Surrogate-model predictions

At the ML-estimated r2SCAN+rVV10 level, bcc W(100) deposited on orthorhombic AuSn$_4$(010) shows a work per unit area to separate the interface into two free surfaces of 3.2 J/m^2. At the ML-estimated r2SCAN+rVV10 level, hexagonal PtSb(10-10) deposited on TiO$_2$(100) [P4$_2$/mnm] (remark: this method failed a lab check: work of separation) shows a work per unit area to separate the interface into two free surfaces of 0.3 J/m^2. According to ML-estimated r2SCAN+rVV10, hexagonal C(0001) deposited on η′-Cu$_6$Sn$_5$(001) has a work per unit area to separate the interface into two free surfaces of 0.4 J/m^2. At the ML-estimated r2SCAN+rVV10 level, Fm-3m Ir2P(100) on Cmcm ScGe(010) shows a work per unit area to separate the interface into two free surfaces of 4.8 J/m^2. According to ML-estimated r2SCAN+rVV10, Pna21 MgGeN2(010) on Pna21 CdP2(100) has a work per unit area to separate the interface into two free surfaces of 1.4 J/m^2. At the ML-estimated r2SCAN+rVV10 level, Sr(111) bonded to WB(112) (remark: this method has passed no lab check, and failed one on pairs that react) shows a reversible work per unit area to separate the interface into two free surfaces of 2.2 J/m^2. At the ML-estimated r2SCAN+rVV10 level, rock-salt PaN(100) deposited on cubic ZrRh$_3$(100) shows a work per unit area to separate the interface into two free surfaces of 4.5 J/m^2. At the ML-estimated r2SCAN+rVV10 level, cubic CoSi(100) deposited on tetragonal Mo$_3$B$_2$(100) shows a work per unit area to separate the interface into two free surfaces of 4.3 J/m^2. At the ML-estimated r2SCAN+rVV10 level, hexagonal Ru(10-10) deposited on hexagonal ZrB$_2$(10-11) shows a work per unit area to separate the interface into two free surfaces of 4.7 J/m^2. At the ML-estimated r2SCAN+rVV10 level, Sb(0001) on B-ended YB2(0001) (aluminium diboride structure) (remark: this method has passed no lab check, and failed one on pairs that react) shows a reversible work per unit area to separate the interface into two free surfaces of 1.5 J/m^2. According to ML-estimated r2SCAN+rVV10, hexagonal Ru(0001) deposited on cubic Cu$_3$Au(111) has a work per unit area to separate the interface into two free surfaces of 4.1 J/m^2. At the ML-estimated r2SCAN+rVV10 level, P42/n Hf3Ge(110) on I4/mmm TiH2(101) shows a work per unit area to separate the interface into two free surfaces of 3.2 J/m^2. According to ML-estimated r2SCAN+rVV10, bcc Mo(100) deposited on tetragonal YSi$_2$(001) has a work per unit area to separate the interface into two free surfaces of 4.3 J/m^2. According to ML-estimated r2SCAN+rVV10, cubic Fe(110) deposited on orthorhombic CaNb$_2$O$_4$(100) (remark: this method failed a lab check: work of separation) has a work per unit area to separate the interface into two free surfaces of 2 J/m^2. At the ML-estimated r2SCAN+rVV10 level, rhombohedral Bi$_2$Te$_2$S(0001) deposited on rhombohedral RbSmO$_2$(0001) shows a work per unit area to separate the interface into two free surfaces of 0.3 J/m^2. At the ML-estimated r2SCAN+rVV10 level, orthorhombic Ni$_3$B(010) deposited on cubic CdF$_2$(111) (remark: this method failed a lab check: work of separation) shows a work per unit area to separate the interface into two free surfaces of 1.3 J/m^2. At the ML-estimated r2SCAN+rVV10 level, Cmcm Nb2B3(010) on Fd-3m Si(110) (remark: this method failed a lab check: work of separation) shows a work per unit area to separate the interface into two free surfaces of 3.8 J/m^2. At the ML-estimated r2SCAN+rVV10 level, hexagonal LaCu$_2$(10-11) deposited on hexagonal Zr(0001) shows a work per unit area to separate the interface into two free surfaces of 2.7 J/m^2. At the ML-estimated r2SCAN+rVV10 level, Pnma TiSi(210) on I-42d CuBSe2(110) (remark: this method failed a lab check: work of separation) shows a work per unit area to separate the interface into two free surfaces of 1.1 J/m^2. At the ML-estimated r2SCAN+rVV10 level, orthorhombic HfTe$_5$(010) deposited on tetragonal CoPt(101) shows a work per unit area to separate the interface into two free surfaces of 1 J/m^2. At the ML-estimated r2SCAN+rVV10 level, palmierite-type Ba$_3$V$_2$O$_8$(01-12) deposited on perovskite CaSnO$_3$(001) shows a work per unit area to separate the interface into two free surfaces of 1.2 J/m^2. At the ML-estimated r2SCAN+rVV10 level, cubic TaIr$_3$(100) deposited on tetragonal ZnSnAs$_2$(100) (remark: this method failed a lab check: work of separation) shows a work per unit area to separate the interface into two free surfaces of 3.3 J/m^2. According to ML-estimated r2SCAN+rVV10, Fm-3m ScB12(100) on I4/mmm NbGa3(001) has a work per unit area to separate the interface into two free surfaces of 3.5 J/m^2. According to ML-estimated r2SCAN+rVV10, orthorhombic VB(111) deposited on orthorhombic AlInN$_2$(110) [wurtzite (10-10)] (remark: this method failed a lab check: work of separation) has a work per unit area to separate the interface into two free surfaces of 2.6 J/m^2.